Machine-learning estimates, not calculations

SrMg(111) (Pm3̄m) on top of Ta₅N₆(0001) (P6₃/mcm) by estimated r2SCAN+rVV10 => work of separation W_sep 2.2 J m-2